All values below are estimates from a machine-learned model of what the named method would give, not calculations or measurements. Some random noise has been added.

With the ML-estimated HSE06 functional, the defect binding energy (pair and separate parts all uncharged, positive means bound) for quartz-type GeO2 containing a single Zr interstitial and Na substituting for Ge as nearest neighbours works out to about 8.3 eV.
If you need the pair binding energy for the Cd-on-Y substitution immediately neighbouring one Si atom in place of a host O atom in bixbyite Y2O3 (remark: all defects neutral), ML-estimated HSE06 gives 1.9 eV.
In this work, the pair dissociation energy (energy needed to split the neutral pair into isolated neutral defects) for a complex of a single F interstitial and the Cr_i defect at nearest-neighbour separation in bulk hexagonal BN at the ML-estimated HSE06 level is 3.3 eV.
The entry for a defect pair in Sc2O3 (Ia-3) with the Na interstitial next to a single Hf atom replacing Sc (remark: all defects neutral) records the ML-estimated HSE06 pair binding energy as 0.3 eV.
The value we adopt for the ML-estimated HSE06 pair stabilization energy (energy saved by combining two neutral defects into a neutral complex) of a single Al interstitial with the Ni_Cu substitutional defect as its nearest neighbour in Cu2O is about 1.79 eV.
Method: ML-estimated HSE06; property: pair binding energy (energy of the isolated neutral defects minus that of the neutral pair); structure: the 1NN complex of the Pt adatom with an added S atom on top of the layer in monolayer WSe2; value: about 2.24 eV.
Density functional theory with ML-estimated HSE06 puts the binding energy (drop in energy from two distant neutral defects to one neutral pair) for SnO (P4/nmm) containing Na occupying one Sn site and one Pt atom in an interstitial position as nearest neighbours at 0.6 eV.
Estimated pair dissociation energy (energy needed to split the neutral pair into isolated neutral defects) for substitutional P on the S site with Zn on the Mo sublattice as its nearest neighbour in MoS2 (P63/mmc) (ML-estimated HSE06): 0.3 eV.
For the Ga monovacancy and Ag at a site normally held by Ga side by side in β-Ga2O3, ML-estimated HSE06 gives the neutral-state binding energy as 1.7 eV.
